Read every value below as a machine-learned estimate of what the stated method would give, not as a calculation or measurement. Some random noise has been added.

The short answer is that the ML-predicted HSE06 Eb (neutral defects, isolated defects minus complex) for Cu on Si's site next to Pt on Si's site in diamond cubic Si (Fd-3m) is 0.92 eV.
We report the ML-predicted HSE06 capture energy (drop in energy on adding one neutral interstitial to the neutral cluster) for the Mn_i defect held at a vacancy whose nearest neighbours include two N in silicon as 2.0 eV.
Entry for a defect pair of zirconium in an interstitial position and zinc in an interstitial position (Zr(i)–Zn(i)) in zinc blende SiGe (an ordered alloy): ML-predicted HSE06 binding energy (positive if they attract) (between neutral defects) = 0.9 eV.
With the ML-predicted HSE06 functional, the pair binding energy (positive means attraction) for neutral pair from neutral constituents for a calcium–lanthanum defect pair (Ca_Ge–La_Ge) in zincblende SiGe (No. 216, ordered alloy phase) works out to 1.5 eV.
We consider a pair made of substitutional Li and substitutional Al in Ge, for which the ML-predicted HSE06 E$_{b}$ for neutral pair from neutral constituents (energy cost of separating the pair) is about 0.3 eV.
The ML-predicted HSE06 stepwise interstitial binding energy for the defect in Si-I made by adding the Ti interstitial to a vacancy decorated with three Mg on adjacent substitutional sites (remark: all defects neutral) is about 2.25 eV.
